Machine-learning estimates, not calculations

an orthorhombic Au₂O₃(010)/spinel MgSc₂S₄(110) stack was studied in ML-estimated r²SCAN+rVV10, where its work of separation W_sep equals 1.63 J m-2. Within ML-estimated r²SCAN+rVV10, a tetragonal Pd₄S(001)/orthorhombic Sr₂Sn(100) stack (remark: this method failed a lab check: work of separation) is found to have a work of separation W_sep of 2.77 J m-2. Within ML-estimated r²SCAN+rVV10, Im-3m Nb(110) on I-4 BAsO4(100) (remark: this method failed a lab check: work of separation) is found to have a work of separation W_sep of 3.74 J m-2. P-3m1 MgCl2(0001) on R-3m RbLuSe2(0001) was studied in ML-estimated r²SCAN+rVV10, where its work of separation W_sep equals 0.18 J m-2. a tetragonal Bi₂O₂Se(112)/hexagonal Nd₂O₃(011̄1) stack was studied in ML-estimated r²SCAN+rVV10, where its work of separation W_sep equals 1.01 J m-2. a cubic ZrB₁₂(100)/cubic LaRh₂(100) stack was studied in ML-estimated r²SCAN+rVV10, where its work of separation W_sep equals 3.8 J m-2. Mg(0001)/HfO₂(111) (baddeleyite structure) was studied in ML-estimated r²SCAN+rVV10 (remark: this method failed a lab check: a work of adhesion's change between two substrates), where its work of separation W_sep equals 0.84 J m-2. Within ML-estimated r²SCAN+rVV10, a monoclinic Nb₂Se(100)/cubic TiIr₃(110) stack is found to have a work of separation W_sep of 3.56 J m-2. Fm-3m ThN(110) on I-43d Bi4Si3O12(110) was studied in ML-estimated r²SCAN+rVV10 (remark: this method failed a lab check: work of separation), where its work of separation W_sep equals 3.36 J m-2. a hexagonal ZnO(101̄0)/cubic BP(110) stack was studied in ML-estimated r²SCAN+rVV10, where its work of separation W_sep equals 1.3 J m-2. Within ML-estimated r²SCAN+rVV10, C2/m CoGe(100) on P63/mmc K3Sb(10-10) (remark: this method failed a lab check: work of separation) is found to have a work of separation W_sep of 0.91 J m-2. Within ML-estimated r²SCAN+rVV10, a rock-salt TbN(100)/tetragonal ZrO₂(001) stack is found to have a work of separation W_sep of 1.72 J m-2. Within ML-estimated r²SCAN+rVV10, a rhombohedral PdCoO₂(0001)/rhombohedral GeSb₂Te₄(0001) stack (remark: this method failed a lab check: work of separation) is found to have a work of separation W_sep of 2.36 J m-2. Within ML-estimated r²SCAN+rVV10, a hexagonal TaS₂(0001)/orthorhombic LaAsTe(001) stack (remark: this method failed a lab check: work of separation) is found to have a work of separation W_sep of 0.81 J m-2. a fcc Co(110)/cubic AlSb(110) stack was studied in ML-estimated r²SCAN+rVV10 (remark: this method failed a lab check: work of separation), where its work of separation W_sep equals 2.71 J m-2. a bcc Nb(111)/tetragonal Sn(110) stack was studied in ML-estimated r²SCAN+rVV10, where its work of separation W_sep equals 3.21 J m-2. P-3m1 SrMg2Sb2(0001) on I4/mmm SnF4(001) was studied in ML-estimated r²SCAN+rVV10, where its work of separation W_sep equals 0.77 J m-2. Within ML-estimated r²SCAN+rVV10, a hexagonal WN(101̄2)/NaCl-type LiH(100) stack (remark: this method failed a lab check: work of separation) is found to have a work of separation W_sep of 2.25 J m-2. Within ML-estimated r²SCAN+rVV10, CuPd(110)/NbO(110) (niobium monoxide structure) (remark: this method has passed no lab check, and failed one on pairs that react) is found to have a work of separation W_sep of 3.09 J m-2. Within ML-estimated r²SCAN+rVV10, a hexagonal BaAg₅(0001)/β-TeO₃(101̄1) stack (remark: this method failed a lab check: work of separation) is found to have a work of separation W_sep of 3.06 J m-2. Within ML-estimated r²SCAN+rVV10, Fm-3m VH2(111) on Pnma NiGe(011) is found to have a work of separation W_sep of 1.47 J m-2. Within ML-estimated r²SCAN+rVV10, a rhombohedral CuRhO₂(101̄4)/SiC(110) [F4̄3m] stack is found to have a work of separation W_sep of 4.08 J m-2. a cubic CaO(100)/cubic BaS(100) stack was studied in ML-estimated r²SCAN+rVV10, where its work of separation W_sep equals 0.45 J m-2. a tetragonal TaMoN(001)/orthorhombic TiSi(210) stack was studied in ML-estimated r²SCAN+rVV10, where its work of separation W_sep equals 1.68 J m-2.